Task: estimate the ML-r²SCAN result for (Ac,Zr)Ox-inserted amorphous SiO2/HfO2 (inserted cations: 50% Ac, 50% Zr) (remark: a learned potential made the glass; this method failed a lab check; the HfO2 is largely crystalline).
Answer: ΔVth -0.408 V

Task: estimate the ML-r²SCAN result for amorphous SiO2/HfO2 with an oxide layer of 75% Lu and 25% Ac (remark: a learned potential made the glass; this method failed a lab check; the HfO2 is largely crystalline).
Answer: ΔVth -0.334 V

Q: What does ML-r²SCAN give for (Po,Mo)Ox-inserted amorphous SiO2/HfO2 (inserted cations: 75% Po, 25% Mo) (remark: a learned potential made the glass; this method failed a lab check; the HfO2 is largely crystalline)?
A: The ΔVth is -0.862 V.

Task: estimate the ML-r²SCAN result for (Dy,Tl)Ox-inserted amorphous SiO2/HfO2 (inserted cations: 75% Dy, 25% Tl) (remark: a learned potential made the glass; this method failed a lab check; the HfO2 is largely crystalline).
Answer: ΔVth -0.589 V

Task: estimate the ML-r²SCAN result for (U,Ti)Ox-inserted amorphous SiO2/HfO2 (inserted cations: 75% U, 25% Ti) (remark: a learned potential made the glass; this method failed a lab check; the HfO2 is largely crystalline).
Answer: ΔVth -0.231 V

Q: What does ML-r²SCAN give for the amorphous SiO2/HfO2 interface with 3.6×10¹⁴ tungsten atoms per cm² added as an oxide layer (remark: a learned potential made the glass; this method failed a lab check; the HfO2 is largely crystalline)?
A: The ΔVth is -0.222 V.

Task: estimate the ML-r²SCAN result for (Li,Ca)Ox-inserted amorphous SiO2/HfO2 (inserted cations: 75% Li, 25% Ca) (remark: a learned potential made the glass; this method failed a lab check; the HfO2 is largely crystalline).
Answer: ΔVth -0.852 V

Q: What does ML-r²SCAN give for amorphous SiO2/HfO2 with an oxide layer of 75% Sc and 25% Y (remark: a learned potential made the glass; this method failed a lab check; the HfO2 is largely crystalline)?
A: The ΔVth is -0.188 V.

Task: estimate the ML-r²SCAN result for (Al,Ti)Ox-inserted amorphous SiO2/HfO2 (inserted cations: 75% Al, 25% Ti) (remark: a learned potential made the glass; this method failed a lab check; the HfO2 is largely crystalline).
Answer: ΔVth 0.170 V

Task: estimate the ML-r²SCAN result for (Pm,Sr)Ox-inserted amorphous SiO2/HfO2 (inserted cations: 75% Pm, 25% Sr) (remark: a learned potential made the glass; this method failed a lab check; the HfO2 is largely crystalline).
Answer: ΔVth -0.748 V

Q: What does ML-r²SCAN give for amorphous SiO2/HfO2 with an oxide layer of 50% La and 50% Tc (remark: a learned potential made the glass; this method failed a lab check; the HfO2 is largely crystalline)?
A: The ΔVth is -0.470 V.

Q: What does ML-r²SCAN give for amorphous SiO2/HfO2 with an oxide layer of 75% Yb and 25% Sn (remark: a learned potential made the glass; this method failed a lab check; the HfO2 is largely crystalline)?
A: The ΔVth is -0.196 V.

Q: What does ML-r²SCAN give for (Ba,Ca)Ox-inserted amorphous SiO2/HfO2 (inserted cations: 50% Ba, 50% Ca) (remark: a learned potential made the glass; this method failed a lab check; the HfO2 is largely crystalline)?
A: The ΔVth is -1.181 V.

Q: What does ML-r²SCAN give for amorphous SiO2/HfO2 with a mixed-oxide dipole layer (50% Ba, 50% P, 3.6×10¹⁴ cations/cm²) (remark: a learned potential made the glass; this method failed a lab check; the HfO2 is largely crystalline)?
A: The ΔVth is -0.846 V.

Task: estimate the ML-r²SCAN result for (U,Al)Ox-inserted amorphous SiO2/HfO2 (inserted cations: 75% U, 25% Al) (remark: a learned potential made the glass; this method failed a lab check; the HfO2 is largely crystalline).
Answer: ΔVth -0.115 V

Task: estimate the ML-r²SCAN result for (Al,Ti)Ox-inserted amorphous SiO2/HfO2 (inserted cations: 50% Al, 50% Ti) (remark: a learned potential made the glass; this method failed a lab check; the HfO2 is largely crystalline).
Answer: ΔVth 0.081 V

Q: What does ML-r²SCAN give for amorphous SiO2/HfO2 with an oxide layer of 75% Cs and 25% Ga (remark: a learned potential made the glass; this method failed a lab check; the HfO2 is largely crystalline)?
A: The ΔVth is -1.750 V.

Task: estimate the ML-r²SCAN result for (Sr,Ge)Ox-inserted amorphous SiO2/HfO2 (inserted cations: 50% Sr, 50% Ge) (remark: a learned potential made the glass; this method failed a lab check; the HfO2 is largely crystalline).
Answer: ΔVth -0.640 V

Q: What does ML-r²SCAN give for (Tb,Pb)Ox-inserted amorphous SiO2/HfO2 (inserted cations: 75% Tb, 25% Pb) (remark: a learned potential made the glass; this method failed a lab check; the HfO2 is largely crystalline)?
A: The ΔVth is -0.566 V.

Task: estimate the ML-r²SCAN result for (Ag,Lu)Ox-inserted amorphous SiO2/HfO2 (inserted cations: 75% Ag, 25% Lu) (remark: a learned potential made the glass; this method failed a lab check; the HfO2 is largely crystalline).
Answer: ΔVth -0.870 V

Q: What does ML-r²SCAN give for (Ce,Po)Ox-inserted amorphous SiO2/HfO2 (inserted cations: 50% Ce, 50% Po) (remark: a learned potential made the glass; this method failed a lab check; the HfO2 is largely crystalline)?
A: The ΔVth is -0.709 V.

Q: What does ML-r²SCAN give for amorphous SiO2/HfO2 with an oxide layer of 75% U and 25% Ho (remark: a learned potential made the glass; this method failed a lab check; the HfO2 is largely crystalline)?
A: The ΔVth is -0.172 V.

Q: What does ML-r²SCAN give for amorphous SiO2/HfO2 with an oxide layer of 75% Lu and 25% Cs (remark: a learned potential made the glass; this method failed a lab check; the HfO2 is largely crystalline)?
A: The ΔVth is -0.626 V.

Task: estimate the ML-r²SCAN result for (Ce,Yb)Ox-inserted amorphous SiO2/HfO2 (inserted cations: 75% Ce, 25% Yb) (remark: a learned potential made the glass; this method failed a lab check; the HfO2 is largely crystalline).
Answer: ΔVth -0.405 V